Machine-learning estimates, not calculations

a ZrSi (010)/Ru5Si3 (010) junction was studied in surrogate r²SCAN+rVV10, where its work of separation equals 3.96 J/m^2. Within surrogate r²SCAN+rVV10, P6/mmm HfB2(0001) on P63/mcm Zr5Al3C(0001) is found to have a work of separation of 5.4 J/m^2. Within surrogate r²SCAN+rVV10, a LaSn3 (111)/Ca3SiO (110) junction (remark: this method failed a lab check: work of separation) is found to have a work of separation of 1.24 J/m^2. Within surrogate r²SCAN+rVV10, an IrO2 (110)/Fe4N (110) junction is found to have a work of separation of 3.96 J/m^2. a SnF4 (001)/SrHfO3 (101) junction was studied in surrogate r²SCAN+rVV10, where its work of separation equals 0.75 J/m^2. Within surrogate r²SCAN+rVV10, a HfIr3 (111)/BaPdS2 (110) junction (remark: this method failed a lab check: work of separation) is found to have a work of separation of 1.99 J/m^2. a WSi2 (101)/Tl (10-10) junction was studied in surrogate r²SCAN+rVV10, where its work of separation equals 1.36 J/m^2. a TiGa3 (001)/Pt (110) junction was studied in surrogate r²SCAN+rVV10, where its work of separation equals 4.97 J/m^2.